{"compound": "Al6O8Se", "space_group": "R-3", "method": "ML-DFT (r2SCAN)", "electron mass (in the ab plane) [m_e]": 0.4}
{"compound": "La(SH)3", "space_group": "P63/m", "method": "ML-DFT (r2SCAN)", "electron mass (in the ab plane) [m_e]": 1.6}
{"compound": "CrC3N3H6S6", "space_group": "R-3", "method": "ML-r2SCAN+rVV10", "electron mass (in the ab plane) [m_e]": 3}
{"compound": "AlS", "space_group": "R-3m", "method": "ML-r2SCAN+rVV10", "electron mass (in the ab plane) [m_e]": 0.5}
{"compound": "NaPuCl4", "space_group": "P4/mmm", "method": "ML-r2SCAN+rVV10", "electron mass (in the ab plane) [m_e]": 11}
{"compound": "VNi2SnO6", "space_group": "R3", "method": "ML-r2SCAN+U", "electron mass (in the ab plane) [m_e]": 7}
{"compound": "LiAgCl2", "space_group": "I-42d", "method": "ML-DFT (r2SCAN)", "electron mass (in the ab plane) [m_e]": 0.4}
{"compound": "MnIn2GeBWO9", "space_group": "R3", "method": "ML-r2SCAN+U", "electron mass (in the ab plane) [m_e]": 1.9}
{"compound": "ordered Na0.5Li2.5P", "space_group": "P4/mmm", "method": "ML-r2SCAN+rVV10", "electron mass (in the ab plane) [m_e]": 0.4}
{"compound": "Rb3Zr2Br9", "space_group": "P63/mmc", "method": "ML-r2SCAN+rVV10", "electron mass (in the ab plane) [m_e]": 6}
{"compound": "BeCl2", "space_group": "P42/nmc", "method": "ML-r2SCAN+rVV10", "electron mass (in the ab plane) [m_e]": 0.5}
{"compound": "FrKBr2", "space_group": "R-3m", "method": "ML-r2SCAN+rVV10", "electron mass (in the ab plane) [m_e]": 0.4}
{"compound": "CaHF", "space_group": "P4/nmm", "method": "ML-r2SCAN+rVV10", "electron mass (in the ab plane) [m_e]": 0.6}
{"compound": "Mg2ZnWN4", "space_group": "I-42m", "method": "ML-DFT (r2SCAN)", "electron mass (in the ab plane) [m_e]": 0.6}
{"compound": "Pu2H2F3Cl", "space_group": "P3m1", "method": "ML-r2SCAN+rVV10", "electron mass (in the ab plane) [m_e]": 23}
{"compound": "AsMnSnF6", "space_group": "P-31c", "method": "ML-r2SCAN+U", "electron mass (in the ab plane) [m_e]": 1.3}
{"compound": "Cs3V2Br9", "space_group": "P63/mmc", "method": "ML-r2SCAN+U+rVV10", "electron mass (in the ab plane) [m_e]": 7}
{"compound": "SmAl3H12O12", "space_group": "P63/m", "method": "ML-DFT (r2SCAN)", "electron mass (in the ab plane) [m_e]": 0.5}
{"compound": "KMg2Cd2As3", "space_group": "R-3m", "method": "ML-r2SCAN+rVV10", "electron mass (in the ab plane) [m_e]": 0.07}
{"compound": "Sr2Sn2Te3W3O24", "space_group": "R3c", "method": "ML-DFT (r2SCAN)", "electron mass (in the ab plane) [m_e]": 1.1}
{"compound": "Na3Ag3P2", "space_group": "R-3m", "method": "ML-DFT (r2SCAN)", "electron mass (in the ab plane) [m_e]": 0.16}
{"compound": "CaAl2SnO6", "space_group": "R-3", "method": "ML-DFT (r2SCAN)", "electron mass (in the ab plane) [m_e]": 0.5}
{"compound": "BaY2ZnSe5", "space_group": "I4/mcm", "method": "ML-DFT (r2SCAN)", "electron mass (in the ab plane) [m_e]": 0.4}
{"compound": "RaThN2", "space_group": "R-3m", "method": "ML-r2SCAN+rVV10", "electron mass (in the ab plane) [m_e]": 0.3}
{"compound": "InYPF6", "space_group": "P312", "method": "ML-r2SCAN+U", "electron mass (in the ab plane) [m_e]": 1.9}
{"compound": "Ag2InAlSe4", "space_group": "I-4", "method": "ML-r2SCAN+rVV10", "electron mass (in the ab plane) [m_e]": 0.13}
{"compound": "BaCdAsH", "space_group": "P63mc", "method": "ML-DFT (r2SCAN)", "electron mass (in the ab plane) [m_e]": 0.14}
{"compound": "Ba2CaTeO6", "space_group": "R-3", "method": "ML-DFT (r2SCAN)", "electron mass (in the ab plane) [m_e]": 0.5}
{"compound": "KTlIn4AgCl13", "space_group": "P3m1", "method": "ML-r2SCAN+rVV10", "electron mass (in the ab plane) [m_e]": 0.9}
{"compound": "MgSe", "space_group": "P63/mmc", "method": "ML-r2SCAN+rVV10", "electron mass (in the ab plane) [m_e]": 0.4}
{"compound": "Ac6Cr2Ga4Ni3GeO23", "space_group": "R3m", "method": "ML-r2SCAN+U", "electron mass (in the ab plane) [m_e]": 1.7}
{"compound": "CaSb2Te4", "space_group": "R-3m", "method": "ML-r2SCAN+rVV10", "electron mass (in the ab plane) [m_e]": 0.18}